Surrogate-model predictions

{"formula": "Fm-3m Th(110) on I-42m Cu2CdSnTe4(001)", "xc": "ML-r²SCAN+rVV10", "remark": "this method failed a lab check: work of separation", "work per unit area to separate the interface into two free surfaces [J/m²]": 2.3}
{"formula": "Cr(110) deposited on SrHfO3(001) (orthorhombic perovskite structure)", "xc": "ML-r²SCAN+rVV10", "remark": "this method failed a lab check: a work of adhesion's change between two substrates", "reversible work per unit area to separate the interface into two free surfaces [J/m²]": 2.1}
{"formula": "Cu6Sn5(100) with a DyH2(110) overlayer", "xc": "ML-r²SCAN+rVV10", "work per unit area to separate the interface into two free surfaces [J/m²]": 1.6}
{"formula": "LaInO3(001) with a ThRh3(110) overlayer", "xc": "ML-r²SCAN+rVV10", "remark": "this method failed a lab check: work of separation", "work per unit area to separate the interface into two free surfaces [J/m²]": 2.6}